Properties predicted by machine learning for known or invented materials.

compound  symmetry  functional  ħω_p [eV]
SnNi2Nd2  Immm, no. 71  ML-r2SCAN  3.23
Sn3La10Sb3  P-62m, no. 189  ML-r2SCAN  1.84
Ga2Pt9Rh  P4/mmm, no. 123  ML-r2SCAN  3.80
AlFeCrV  F-43m, no. 216  ML-r2SCAN  2.76
Ag4Ti15P6Se14  P4/mmm, no. 123  ML-r2SCAN+rVV10  2.44
SrCaIn2Sn2  Amm2  ML-r2SCAN  3.69
NiAs  P6_3/mmc, no. 194  ML-r2SCAN  6.67
MnCu14Al  Amm2  ML-r2SCAN  5.24